# Neural-network predictions for real and hypothetical materials (not simulated directly)

When As2 O1 Se2 [C2/m, no. 12] is calculated with ML-r2SCAN+rVV10, the highest zone-centre LO frequency is 685 cm⁻¹.
We ran ML-r²SCAN on strontium fluorapatite (Sr5(PO4)3F) and found that its highest zone-centre LO frequency is 1108 cm⁻¹.
When Zn4CoS5 [I-4] is calculated with ML-r²SCAN, the highest zone-centre LO frequency is 342 cm⁻¹.
We ran ML-r2SCAN+U on Cu6 O12 Ra1 Sr2 [I4/mmm, no. 139] and found that its highest zone-centre LO frequency is 719 cm⁻¹.
We ran ML-r²SCAN on Ca2 Ga1 La1 O7 Sr2 [Ima2, no. 46] and found that its highest zone-centre LO frequency is 692 cm⁻¹.
When Cu1 S2 Sc1 [P2/m, no. 10] is calculated with ML-r2SCAN+rVV10, the highest zone-centre LO frequency is 381 cm⁻¹.
When Cs2 F6 Ga1 K1 [Immm, no. 71] is calculated with ML-r2SCAN+U, the highest zone-centre LO frequency is 530 cm⁻¹.
We ran ML-r²SCAN on Ca1 Cu1 S2 Sc1 Se1 [Cmcm, no. 63] and found that its highest zone-centre LO frequency is 334 cm⁻¹.
We ran ML-r2SCAN+U on Cu1 F6 Os1 [P-1, no. 2] and found that its highest zone-centre LO frequency is 660 cm⁻¹.
We ran ML-r²SCAN on lithium tetrafluoroaurate [Cm, no. 8] and found that its highest zone-centre LO frequency is 653 cm⁻¹.
When AlAsO4 [I-4] is calculated with ML-r²SCAN, the highest zone-centre LO frequency is 1038 cm⁻¹.
When Ge1 Li1 N1 O1 [Pca2_1, no. 29] is calculated with ML-r²SCAN, the highest zone-centre LO frequency is 892 cm⁻¹.
When Fe1 Ni19 O20 [P-1, no. 2] is calculated with ML-r2SCAN+U, the highest zone-centre LO frequency is 572 cm⁻¹.
We ran ML-r2SCAN+rVV10 on Cs1 Gd1 Ge1 S4 [P2_1, no. 4] and found that its highest zone-centre LO frequency is 428 cm⁻¹.
When As2 Ba1 S4 [P1, no. 1] is calculated with ML-r2SCAN+rVV10, the highest zone-centre LO frequency is 413 cm⁻¹.
We ran ML-r²SCAN on Ga1 P3 Sr3 [P3, no. 143] and found that its highest zone-centre LO frequency is 337 cm⁻¹.
When Ag2 La1 S6 Sr2 Y1 [Cmcm, no. 63] is calculated with ML-r2SCAN+rVV10, the highest zone-centre LO frequency is 321 cm⁻¹.
When Al1 Cl1 H2 O2 [Pnma, no. 62] is calculated with ML-r²SCAN, the highest zone-centre LO frequency is 3778 cm⁻¹.
When Ag8 B8 S3 Se4 Te9 [C2, no. 5] is calculated with ML-r²SCAN, the highest zone-centre LO frequency is 711 cm⁻¹.
When O4 Pb1 Sn1 Zn1 [Imma, no. 74] is calculated with ML-r2SCAN+U, the highest zone-centre LO frequency is 635 cm⁻¹.
We ran ML-r²SCAN on rubidium permanganate [Pnma, no. 62] and found that its highest zone-centre LO frequency is 1039 cm⁻¹.
When Al2 Cr1 In1 S6 [C2/c, no. 15] is calculated with ML-r²SCAN, the highest zone-centre LO frequency is 497 cm⁻¹.
We ran ML-r²SCAN on Ca2MgSnTe4 [I-42m] and found that its highest zone-centre LO frequency is 249 cm⁻¹.
When Ge3 Hf1 O8 [I-42m, no. 121] is calculated with ML-r²SCAN, the highest zone-centre LO frequency is 905 cm⁻¹.
When Ge3 K3 Lu5 S16 Tl2 [Cc, no. 9] is calculated with ML-r2SCAN+rVV10, the highest zone-centre LO frequency is 431 cm⁻¹.
When As1 Ga2 Sb1 [I-42d, no. 122] is calculated with ML-r²SCAN, the highest zone-centre LO frequency is 261 cm⁻¹.
We ran ML-r²SCAN on Ca1 Lu2 O4 [Pnma, no. 62] and found that its highest zone-centre LO frequency is 652 cm⁻¹.
When Sr3GaHO4 [I4/mcm] is calculated with ML-r²SCAN, the highest zone-centre LO frequency is 1112 cm⁻¹.
We ran ML-r2SCAN+U on Mn2 Ni3 O8 [C2/m, no. 12] and found that its highest zone-centre LO frequency is 724 cm⁻¹.
When Mg3Mo2O9 [P-1] is calculated with ML-r²SCAN, the highest zone-centre LO frequency is 1023 cm⁻¹.
We ran ML-r2SCAN+rVV10 on N2 O7 Ru1 [P4bm, no. 100] and found that its highest zone-centre LO frequency is 1633 cm⁻¹.
We ran ML-r2SCAN+rVV10 on Be1 Cd2 Mg1 Se4 [I-42m, no. 121] and found that its highest zone-centre LO frequency is 471 cm⁻¹.